Approximate values from a learned model for known or invented materials

- Nb2AuC (P63/mmc): ML-r²SCAN Drude plasma frequency 4.64 eV
- Zr4NbB6 (Cmmm): ML-r²SCAN Drude plasma frequency 3.74 eV